Ta2RuOsSb2 in P-4m2, tetragonal; ML-r2SCAN+D4; bulk modulus: 199 GPa
Na2HgGeS4 in I-42m, tetragonal; ML-DFT-r2SCAN; bulk modulus: 33.5 GPa
CdSe/ZnMgSe (Zn fraction 0.8125) heterojunction on a (001) GaAs substrate; ML-HSE06 + SOC (remark: this method failed a lab check); hole barrier from the first layer into the second: 0.36 eV
Cu2CdPSeS3(010) surface in Cm, monoclinic, from the bulk band edges; ML-DFT-HSE06; ionization potential: 6.18 eV